1. SnGa3InHf16Ge3 in P2_1/c, No. 14: ML-r²SCAN imaginary part of the interband dielectric function at 0.5 eV 59
2. Ba6Sr2Cu15Si4Ni5 in C2/m, No. 12: ML-r²SCAN imaginary part of the interband dielectric function at 0.5 eV 59
3. W2Mn2Fe2InAl in P-4m2: ML-r²SCAN imaginary part of the interband dielectric function at 0.5 eV 56
4. Al7AuCa2 in P-4m2, No. 115: ML-r²SCAN imaginary part of the interband dielectric function at 0.5 eV 34
5. Al3Ca2Ge2 in C2/m, No. 12: ML-r²SCAN imaginary part of the interband dielectric function at 0.5 eV 34
6. Mg2La6CO in Fm-3m, No. 225: ML-r²SCAN imaginary part of the interband dielectric function at 0.5 eV 37
7. ZnNb2Se4 in C2/m: ML-r²SCAN imaginary part of the interband dielectric function at 0.5 eV 15
8. AlBeLa2 in P4/mmm, No. 123: ML-r²SCAN imaginary part of the interband dielectric function at 0.5 eV 28
9. Zn2AgMg3 in P4/mmm, No. 123: ML-r²SCAN imaginary part of the interband dielectric function at 0.5 eV 74
10. Tb6Ni2Sn in Immm: ML-r²SCAN imaginary part of the interband dielectric function at 0.5 eV 68
11. Pd2IrSe4 in C2/m: ML-r²SCAN imaginary part of the interband dielectric function at 0.5 eV 59
12. CaMgRh17 in R3m: ML-r²SCAN imaginary part of the interband dielectric function at 0.5 eV 224
13. Al2GaPd3 in P4/mmm, No. 123: ML-r²SCAN imaginary part of the interband dielectric function at 0.5 eV 24
14. PdRh2 in Immm, No. 71: ML-r²SCAN imaginary part of the interband dielectric function at 0.5 eV 194
15. In2VPd3Y2 in Im-3m, No. 229: ML-r²SCAN imaginary part of the interband dielectric function at 0.5 eV 67
16. La11Se12S4 in P-4: ML-r²SCAN imaginary part of the interband dielectric function at 0.5 eV 1.5
17. ZnAg2Ca6 in Fmmm, No. 69: ML-r²SCAN imaginary part of the interband dielectric function at 0.5 eV 49
18. La21Tb3Ni14P2Pd16 in Cm, No. 8: ML-r²SCAN imaginary part of the interband dielectric function at 0.5 eV 65
19. Ni7Cd5Al7Hf14Sr6 in R3m, No. 160: ML-r²SCAN imaginary part of the interband dielectric function at 0.5 eV 50
20. Ir12TaTi3 in P4/mmm, No. 123: ML-r²SCAN imaginary part of the interband dielectric function at 0.5 eV 33
21. Hf5C4Ni in F-43m, No. 216: ML-r²SCAN imaginary part of the interband dielectric function at 0.5 eV 54
22. DyTm3Sn4Pt8 in P63/mmc: ML-r²SCAN imaginary part of the interband dielectric function at 0.5 eV 62
23. Sr7Sc3CdNi7C16 in P2/m: ML-r²SCAN imaginary part of the interband dielectric function at 0.5 eV 17
24. GaZn4Au3Sr2 in P-4m2, No. 115: ML-r²SCAN imaginary part of the interband dielectric function at 0.5 eV 85
25. PdRu2O5 in Pmn21: ML-r²SCAN imaginary part of the interband dielectric function at 0.5 eV 31
26. BiZn2Au in P4/nmm, No. 129: ML-r²SCAN imaginary part of the interband dielectric function at 0.5 eV 76
27. La2PdSn3 in Pmm2: ML-r²SCAN imaginary part of the interband dielectric function at 0.5 eV 39
28. NiLa2Ge2 in C2/m, No. 12: ML-r²SCAN imaginary part of the interband dielectric function at 0.5 eV 36
29. Ra4P3 in I-43d: ML-r2SCAN+rVV10 imaginary part of the interband dielectric function at 0.5 eV 13
30. Fe6RuV in P4/mmm, No. 123: ML-r²SCAN imaginary part of the interband dielectric function at 0.5 eV 57
31. Al3Pt5La2 in Ibam, No. 72: ML-r²SCAN imaginary part of the interband dielectric function at 0.5 eV 91
32. Zr3Pt4Mg2 in C2/m: ML-r²SCAN imaginary part of the interband dielectric function at 0.5 eV 76